Machine-learned estimates follow: all values approximate what the named method would give, and none is a calculation or measurement. Some random noise has been added.

With exchange and correlation described by ML-predicted HSE06, the binding energy (positive if they attract) (between neutral defects) for Nb in an interstitial position complexed with Ru in an interstitial position in zinc-blende Si0.5Ge0.5 (F-43m, No. 216, ordered alloy phase) is about 0.79 eV.
In this work, the pairing energy for neutral defects (isolated defects minus complex) for an interstitial ruthenium atom adjacent to a substitutional nitrogen impurity at the germanium site in zinc-blende Si0.5Ge0.5 (F-43m, ordered alloy) at the ML-predicted HSE06 level is about 1.95 eV.
For the segregation energy (dopant energy at the best interface site minus that inside the semiconductor) for a substitutional Bi atom at the HfGe/Si(001) interface (remark: an idealized interface), the ML-predicted r²SCAN value is -1.3 eV.
System: a pair made of the gold interstitial and the manganese interstitial (Au_i–Mn_i) in monoclinic hafnium(IV) oxide (P2_1/c, #14); functional: ML-predicted HSE06; binding energy Eb (neutral defects, positive means attraction): 2.9 eV.
Going by ML-predicted r²SCAN, the minimum segregation energy (interface minus semiconductor interior, at the most favourable site) for Al on a host lattice site at the interface of Nb4N5 on Si(001) (remark: an idealized interface) should be -1.38 eV.
In ML-predicted HSE06, the binding energy E<sub>b</sub> (neutral defects, isolated defects minus complex) associated with the Na<sub>i</sub>-As<sub>Hf</sub> complex in monoclinic HfO<sub>2</sub> is 2.1 eV.
Evaluating the separation energy per unit area (after relaxation, impurity kept on the side that minimizes the energy) for the Bi(0001)/YVO4(100) stack with B at 13.5 atoms per nm² between the layers (remark: not checked against measurements) with ML-predicted r²SCAN gives 0.2 J/m^2.
Based on ML-predicted r²SCAN, the segregation energy for P at a site normally held by Si at the interface that SiGe3(001) forms with a-SiO2 (remark: an idealized interface; a learned potential made the glass) is estimated at -0.7 eV.
In the case of Ag(001) on β-gallia-structured Ga2O3(100) with an amount of S equivalent to 1/3 ML where the two meet (remark: not checked against measurements), the work of separation (relaxed, with the impurity staying on whichever surface gives the lower energy) from ML-predicted r²SCAN is about 0.02 J/m^2.
ML-predicted HSE06 puts the binding energy of the complex for neutral pair from neutral constituents (> 0 is attractive) for a vacancy of Se next to interstitial Pt in zinc-blende ZnSe (F-43m) at 3.89 eV.
Within the ML-predicted r²SCAN approximation, the solute segregation energy (energy with the dopant at its preferred interface site less that with it in the semiconductor) for a substitutional N atom at the interface between Er (hcp) and Si(001) (remark: an idealized interface) takes the value about -3.4 eV.
